Predictions of a model fitted to DFT for materials that may not exist

Mn4NiIr2Au (space group I-4m2), (112) surface | ML-r2SCAN | work function: 4.42 eV
monolayer SnO on Ir(111) | ML-r2SCAN+rVV10 | unrelaxed work of separation: 2.23 J/m²
La2Al8ZnGa6Sb4 (space group Cmmm) | ML-r2SCAN | shear modulus: 29.4 GPa
PdCo6In14Zn6Y (space group Im-3m, cubic) | ML-r2SCAN | energy of formation: -0.07 eV/atom
β-AlIn0.25Ga0.75O3–β-Ga2O3 heterointerface on a (010) β-Al1.5In0.25Ga0.25O3 substrate | an ML model of a dielectric-dependent hybrid + SOC (remark: this method failed a lab check) | electron barrier from the first layer into the second: -0.61 eV
amorphous Ti87Co13 oxide | ML-r2SCAN (remark: a learned potential made the glass) | static dielectric constant: 30.2
Cr in Mo at 450 K | ML-r2SCAN | free energy of segregation to grain boundaries: -0.44 eV
Rh2Ag3Ga3S2I4Br10 (space group P-1, triclinic) | ML-r2SCAN+rVV10 | mean electron mass: 2.01 m_e
AuMo deposited on Al2O3 | ML-r2SCAN (remark: a learned potential made the glass; this method failed a lab check) | effective work function: 4.51 eV
(011) La3CS2 surface (space group Fddd, orthorhombic) | ML-r2SCAN | work function: 2.32 eV
Cu2Ag2Sn3Se9 (space group P-3m1) | ML-HSE06 | predicted band gap: 0.00 eV
(11-2) Al3RhFe2 surface (space group C2/m, monoclinic) | ML-r2SCAN | work function: 4.65 eV
Ga7GeSb16Rh8 (space group Cmcm) | ML-r2SCAN+rVV10 | shear modulus: 50 GPa
(101) In3RbS5 surface (space group P2/m, monoclinic) | ML-r2SCAN | ionization energy: 4.96 eV
Bi3Eu4Sr4As3 (space group I-43d, cubic) | ML-r2SCAN+rVV10 | predicted band gap: 0.00 eV
Hf–Al–Si–P–O glass (14 at.% Hf, 12.3 at.% Al, 7 at.% Si, 1.8 at.% P and 64.9 at.% O) | ML-r2SCAN (remark: a learned potential made the glass) | static dielectric constant: 10.6
Ba4B12H22RuPb (space group Cmmm, orthorhombic) | ML-r2SCAN (remark: without LO-TO splitting) | top optical phonon: 2752 cm-1
Sr2CoS3O9 (space group P-1, triclinic) | ML-r2SCAN+U and HSE06 | static permittivity: 7.8
hexagonal ScB2(10-11) on cubic AuZn(110) | ML-r2SCAN+rVV10 (remark: this method failed a lab check) | work of separation: 2.60 J/m²
MnMgLi2F6 (space group Pna21, orthorhombic) | ML-HSE06, on the structure from r2SCAN+U | electronic permittivity: 2.05
Hf2Cu on a 4H-SiC(000-1) substrate | ML-r2SCAN with HSE06 band edges (remark: this method failed a lab check) | electron barrier: 1.00 eV
Cu3Ti3Sb4 (space group P63/mmc, hexagonal) | ML-HSE06 | predicted band gap: 0.00 eV
ZrY2SrO6 (space group R3, rhombohedral), yttrium vacancy | ML-HSE06 (remark: further charges may be stable) | transition level above valence band (+1/0): 1.17 eV
Zn3Cu9Ca2 (space group C222, orthorhombic), neutral zinc vacancy, Zn-rich | ML-r2SCAN | defect formation energy: 1.37 eV